Estimated by a model fitted to DFT

ZrHfO4 (Pc, no. 7), pair made of an Y-on-Zr substitution and F at an interstitial site, alloy with ordered site occupancy / surrogate HSE06 (remark: shallow levels aren't counted) / (+/0) thermodynamic transition level above the valence band edge 0.67 eV
beta-Ga2O3 (C2/m), Cl on O's site next to W on Ga's site / ML-HSE06 (remark: shallow levels aren't counted) / (3+/2+) thermodynamic transition level above the valence band edge 1.94 eV
monoclinic ZrO2 (P21/c), Ge on Zr's site next to Mo on Zr's site / ML-estimated HSE06 (remark: shallow levels aren't counted) / (2-/3-) thermodynamic transition level above the valence band edge 4.84 eV
AlN, pair made of a Lu-on-Al substitution and a S-on-N substitution / ML-HSE06 (remark: shallow levels aren't counted) / (+/0) thermodynamic transition level above the valence band edge 5 eV
polar orthorhombic HfO2 (Pca2_1, no. 29), pair made of a Ca-on-Hf substitution and Li at an interstitial site / estimated HSE06 (remark: shallow levels aren't counted) / (+/-) thermodynamic transition level above the valence band edge 0.98 eV
wurtzite GaN (P63mc), S on N's site next to interstitial Be / surrogate HSE06 (remark: shallow levels aren't counted) / (3+/+) thermodynamic transition level above the valence band edge 2.82 eV
zinc-blende SiGe (F-43m), F on Ge's site next to interstitial Fe, an ordered alloy / ML-predicted HSE06 (remark: shallow levels aren't counted) / (0/-) thermodynamic transition level above the valence band edge 0.79 eV
α-Al2O3, pair made of a Ga-on-O substitution and Cu at an interstitial site / ML-HSE06 (remark: shallow levels aren't counted) / (0/-) thermodynamic transition level above the valence band edge 5.76 eV